Estimated by a model fitted to DFT

strontium chloride (111)/cesium hexachloroplumbate(IV) (111) interface | ML-predicted r2SCAN+rVV10 | ideal work of separation: 0.2 J/m²
Pnma Sb2Se3(100) on F-43m SiGe(110) | ML-predicted r2SCAN+rVV10 | ideal work of separation: 1 J/m²
PaIr3(100)/gallium arsenide (110) interface | ML-predicted r2SCAN+rVV10 (remark: this method failed a lab check: work of separation) | ideal work of separation: 3.4 J/m²
Fm-3m YB12(110) on Ama2 Sr2GeSe4(100) | ML-predicted r2SCAN+rVV10 (remark: this method failed a lab check: work of separation) | ideal work of separation: 1.2 J/m²
gold(100)/PdGa(100) interface | ML-predicted r2SCAN+rVV10 | ideal work of separation: 2.4 J/m²
Mo2GaC(0001)/Co2Al9(011) interface | ML-predicted r2SCAN+rVV10 | ideal work of separation: 4.3 J/m²
niobium diboride (10-11)/nickel arsenide (10-11) interface | ML-predicted r2SCAN+rVV10 | ideal work of separation: 2.5 J/m²
Pmmm KAuO2(011) on R3c LiNbO3(11-20) | ML-predicted r2SCAN+rVV10 | ideal work of separation: 0.9 J/m²
Ti2AlN(0001)/ScNiBi(100) interface | ML-predicted r2SCAN+rVV10 (remark: this method failed a lab check: work of separation) | ideal work of separation: 2.9 J/m²
titanium disilicide (010) [Cmcm]/HfPdSn(110) interface | ML-predicted r2SCAN+rVV10 (remark: this method failed a lab check: work of separation) | ideal work of separation: 2.8 J/m²
Pm-3m BaZrO3(100) on Pnnm FeSe2(001) | ML-predicted r2SCAN+rVV10 | ideal work of separation: 0.7 J/m²
sodium chloride (100)/VFeSb(100) interface | ML-predicted r2SCAN+rVV10 | ideal work of separation: 0.7 J/m²
indium phosphide (100)/praseodymium nitride (100) interface | ML-predicted r2SCAN+rVV10 | ideal work of separation: 1 J/m²
thorium monophosphide (100)/hexagonal cadmium sulfide (10-10) interface | ML-predicted r2SCAN+rVV10 (remark: this method failed a lab check: work of separation) | ideal work of separation: 0.9 J/m²
hafnium dodecaboride (100)/HfW2(100) interface | ML-predicted r2SCAN+rVV10 | ideal work of separation: 6 J/m²
platinum silicide (100)/ytterbium disilicide (11-20) interface | ML-predicted r2SCAN+rVV10 | ideal work of separation: 2.4 J/m²
Co2MnSi(111)/zirconium silicate (100) interface | ML-predicted r2SCAN+rVV10 (remark: this method failed a lab check: work of separation) | ideal work of separation: 1.4 J/m²
Pm-3m TiIr3(100) on I4/mmm Y2BiO2(001) | ML-predicted r2SCAN+rVV10 | ideal work of separation: 3.8 J/m²
P63/mmc V2AlC(0001) on Pm-3m CoGa(110) | ML-predicted r2SCAN+rVV10 | ideal work of separation: 4.8 J/m²
Pnma Cr3C2(001) on P21/c ZnAs2(100) | ML-predicted r2SCAN+rVV10 (remark: this method failed a lab check: work of separation) | ideal work of separation: 2.1 J/m²
gold(110)/erbium(10-10) interface | ML-predicted r2SCAN+rVV10 | ideal work of separation: 3.7 J/m²
P42/mnm TiO2(110) on R-3m CaCN2(01-12) | ML-predicted r2SCAN+rVV10 | ideal work of separation: 0.7 J/m²
silver bromide (100)/iron diselenide (101) interface | ML-predicted r2SCAN+rVV10 | ideal work of separation: 0.8 J/m²
YPd3(111)/tungsten carbide (10-11) interface | ML-predicted r2SCAN+rVV10 | ideal work of separation: 3.3 J/m²